Estimated by a model fitted to DFT

According to estimated r2SCAN+rVV10, P63/mmc GaSe(0001) on P-31m Li2ZrF6(10-11) has a work of interfacial separation of 0.18 J/m^2.